Surrogate-model predictions

We ran estimated r2SCAN on Pd_int^+2 in rutile GeO2 and found that its long-range migration barrier is 1.07 eV. When interstitial As atoms carrying total charge -1 in ZnSe (F-43m) (zinc-blende) is calculated with estimated HSE06, the diffusion barrier is 0.74 eV. We ran ML-predicted r2SCAN on Pt_int with charge 0 in litharge-type SnO and found that its energy barrier for diffusion (excluding formation) is 0.97 eV. We ran ML-r2SCAN on the +3 state of the interstitial Fe atom in Si2N2O (orthorhombic) and found that its kinetic barrier to long-range diffusion is 0.74 eV. We ran ML-predicted HSE06 on Lu atom at an interstitial site with charge +3 in InGaAs2 (ordered zinc-blende) and found that its kinetic barrier to long-range diffusion is 1.46 eV. We ran estimated r2SCAN on N_int in the -1 charge state in wurtzite ZnO and found that its long-range migration barrier is 1.56 eV. We ran ML-r2SCAN on vacancy-mediated Cl_O (V_O partner) [+1] in ZrO2 (P42/nmc) (tetragonal) and found that its kinetic barrier to long-range diffusion is 2.51 eV. We ran ML-predicted r2SCAN on substitutional Br on the Ge sublattice diffusing with a Ge vacancy [0] in germanium and found that its migration barrier is 1.33 eV. When the H interstitial with charge -1 in MoS2 (P63/mmc) (bulk 2H) is calculated with surrogate r2SCAN, the rate-limiting migration barrier is 0.72 eV. We ran ML-estimated r2SCAN on Ag migration by the interstitial mechanism in HfO2 (Pca21) (polar orthorhombic, charge -1) and found that its migration barrier is 1.21 eV. When the Co interstitial with charge +2 in LaAlO3 (R-3c) (rhombohedral) is calculated with ML-predicted HSE06, the kinetic barrier to long-range diffusion is 2.15 eV. We ran ML-r2SCAN on the Br_Ag-V_Ag pair in fcc Ag and found that its migration barrier is 0.55 eV. We ran estimated HSE06 on vanadium diffusing interstitially in zincblende CdTe (+2 charge state) and found that its migration barrier is 1.08 eV. When the -3 state of Mn_Al + V_Al complex in AlN (wurtzite) is calculated with ML-r2SCAN, the rate-limiting migration barrier is 2.38 eV. We ran surrogate r2SCAN on interstitially diffusing Nb in charge state +4 in La2O3 (hexagonal) and found that its migration enthalpy is 1.78 eV. We ran estimated r2SCAN on vacancy-mediated Br_C (V_C partner) in TaC (Fm-3m) (rock-salt) and found that its rate-limiting migration barrier is 3.66 eV. We ran ML-estimated HSE06 on the -2 state of Cd_Si + V_Si complex in SiC (F-43m) (3C) and found that its migration barrier is 4.22 eV. We ran surrogate r2SCAN on Ga hopping via vacancies in ZnS (F-43m) (zinc-blende, on S's site, paired with a vacancy of S, charge +1) and found that its activation energy for migration is 2.07 eV. We ran ML-estimated HSE06 on Cu on interstitial sites in charge state +1 in YF3 (orthorhombic) and found that its long-range migration barrier is 1.09 eV. We ran ML-estimated r2SCAN on N(As) diffusing via V(As) in the -1 charge state in zinc-blende AlAs and found that its activation energy for migration is 2.51 eV. When C migration by the vacancy mechanism in ZrSiO4 (I41/amd) (zircon-type, on O's site, paired with a vacancy of O, charge -2) is calculated with estimated HSE06, the hopping barrier for long-range diffusion is 3.99 eV. When As migration by the vacancy mechanism in CaF2 (Fm-3m) (fluorite-type, on Ca's site, paired with a vacancy of Ca, charge +1) is calculated with ML-estimated r2SCAN, the migration enthalpy is 2.32 eV. When the Sb interstitial in the +3 charge state in BAs (zinc-blende) is calculated with ML-estimated r2SCAN, the diffusion barrier is 2.6 eV. When vacancy-mediated N diffusion in Co (P63/mmc) (hcp, on Co's site, paired with a vacancy of Co) is calculated with ML-r2SCAN, the migration barrier is 0.95 eV. When Ti_N bound to a nearest-neighbour N vacancy in WC-type TaN is calculated with estimated r2SCAN, the migration barrier is 4.63 eV. When interstitial Ti in the +2 charge state in YOF (rhombohedral) is calculated with ML-predicted r2SCAN, the kinetic barrier to long-range diffusion is 1.74 eV. We ran estimated HSE06 on interstitial nitrogen diffusion in Al2O3 (R-3c) (corundum, charge -1) and found that its migration barrier is 1.91 eV. When interstitial F diffusion in Nb (Im-3m) (bcc) is calculated with ML-predicted r2SCAN, the migration barrier is 0.57 eV. When the 0 state of C on interstitial sites in rutile SnO2 is calculated with ML-estimated r2SCAN, the hopping barrier for long-range diffusion is 1.68 eV. When Sn migration by the vacancy mechanism in GaSb (F-43m) (zinc-blende, on Ga's site, paired with a vacancy of Ga, charge 0) is calculated with ML-estimated r2SCAN, the rate-limiting migration barrier is 1.75 eV. We ran ML-predicted r2SCAN on diffusing Zr interstitials [+2] in GaP (F-43m) (zinc-blende) and found that its energy barrier for diffusion (excluding formation) is 1.7 eV. We ran ML-estimated HSE06 on interstitially diffusing H in charge state -1 in TiO2 (P42/mnm) (rutile) and found that its diffusion barrier is 0.87 eV.